Estimated by a model fitted to DFT

| Crystal | Method | Remark | Ideal work of separation [J/m2] |
|---|---|---|---|
| Ce(001)–ZrSi(210) interface | ML-predicted r2SCAN+rVV10 | this method has passed no lab check, and failed one on pairs that react | 2.3 |
| IrGe4(10-11) [P3121] deposited on Co2MnGa(110) [Fm-3m] | ML-predicted r2SCAN+rVV10 | - | 2.7 |
| P-6m2 TaN(10-10) on C2/m Zn2V2O7(110) | ML-predicted r2SCAN+rVV10 | this method failed a lab check: work of separation | 0.8 |
| PrScO3(001) [Pnma] deposited on BaTiO3(110) [P4mm] | ML-predicted r2SCAN+rVV10 | - | 2.8 |
| NiSb(10-10) [P63/mmc] deposited on RuO2(110) [P42/mnm] | ML-predicted r2SCAN+rVV10 | - | 1.1 |
| P63/mmc Ta2AlC(0001) on I4/mcm TiSb2(112) | ML-predicted r2SCAN+rVV10 | - | 3.8 |
| P-42m AgIn5Se8(001) on Pnma SrHfO3(010) | ML-predicted r2SCAN+rVV10 | - | 0.7 |
| KDyS2(0001) [R-3m] deposited on CsF(100) [Fm-3m] | ML-predicted r2SCAN+rVV10 | - | 0.3 |
| TiRe(110) [Pm-3m] deposited on Na3As(10-10) [P63/mmc] | ML-predicted r2SCAN+rVV10 | this method failed a lab check: work of separation | 1.4 |
| WB(001) [I41/amd] deposited on As2Te3(001) [C2/m] | ML-predicted r2SCAN+rVV10 | this method failed a lab check: work of separation | 1.4 |
| SrPd5(11-21) [P6/mmm] deposited on V2C(010) [Pbcn] | ML-predicted r2SCAN+rVV10 | - | 3.8 |
| Fm-3m ThGe(100) on F-43m CdS(110) | ML-predicted r2SCAN+rVV10 | this method failed a lab check: work of separation | 1 |
| Sc2C(01-11) [P-3m1] deposited on YPt2(111) [Fd-3m] | ML-predicted r2SCAN+rVV10 | - | 3 |
| Zr3Te(110) [I-4] deposited on Ag5SbS4(010) [Cmc21] | ML-predicted r2SCAN+rVV10 | this method failed a lab check: work of separation | 3.8 |
| Pm-3m PrCd(111) on Fm-3m Cu(111) | ML-predicted r2SCAN+rVV10 | - | 2.3 |
| PrCd(111) [Pm-3m] deposited on CaHI(001) [P4/nmm] | ML-predicted r2SCAN+rVV10 | this method failed a lab check: work of separation | 0.3 |